Task: estimate the ML-r2SCAN result for crystalline OsZrC2 on amorphous HfO2 (remark: a learned potential made the glass; this method failed a lab check).
Answer: effective work function (EWF) 4.26 eV

Task: estimate the ML-RPBE result for YAuSn8(010) in C222, No. 21.
Answer: C adsorption energy (RPBE) 3.91 eV

Task: estimate the ML-r2SCAN result for BaSrMgO3 in Cmcm, No. 63.
Answer: m_e* 0.54 m_0

Q: What does ML-r²SCAN+rVV10 with HSE06 band edges give for Fm-3m ZrO2(111) on P63/mmc MoSe2(0001)?
A: The hole barrier from the film into the substrate is -2.46 eV.

Task: estimate the ML model of a dielectric-dependent hybrid with spin–orbit coupling result for Ba0.5Pb0.5Zr0.5Sn0.5O3/SrHfO3 on GdScO3(001) (remark: this method failed a lab check).
Answer: electron barrier from the first layer into the second layer 1.40 eV

Task: estimate the ML-r2SCAN result for KZnCrF6 in R3m, No. 160.
Answer: predicted E_gap 3.30 eV

Task: estimate the ML-HSE06 result for tantalum tetratelluride (TaTe4) in P4/mcc, No. 124.
Answer: predicted E_gap 0.00 eV

Task: estimate the ML-r2SCAN result for crystalline W3PtN4/amorphous ZrO2, with 2 interfacial O atoms per nm² (remark: a learned potential made the glass; this method failed a lab check).
Answer: effective work function (EWF) 4.43 eV